# Output of a DFT surrogate

MnVInF7 (space group P-1)
functional: ML-r2SCAN+U
heat of formation: -2.88 eV per atom

Al6ON3 (space group P1)
functional: ML-DFT (r2SCAN)
shear modulus of elasticity: 77 GPa

PbI2 monolayer/Pd(100)
functional: ML-r2SCAN+rVV10
work of separation without relaxation: 1.61 J m-2

amorphous Sb11Ge6Se83
functional: an ML model of a learned potential
density ρ: 4.42 g/cm^3

F-43m ZnS(110) on R-3m LiCoO2(0001), fit 2
functional: ML-r2SCAN+rVV10
remark: this method failed a lab check
work per unit area to separate the interface into two free surfaces: 0.42 J m-2

Rb3Ac2AuS4 (space group P2_1/c)
functional: ML-DFT (r2SCAN)
predicted VBM–CBM gap: 1.59 eV

phosphorene monolayer/graphite
functional: ML-r2SCAN+rVV10
work of separation without relaxation: 0.34 J m-2

K0.5Ag0.5NbO3–PbHfO3 heterointerface, coherently strained to (001)-oriented YGa0.25Lu0.75O3
functional: an ML model of a dielectric-dependent hybrid + SOC
remark: this method failed a lab check
conduction band offset ΔEc (positive if lower in K0.5Ag0.5NbO3): 1.00 eV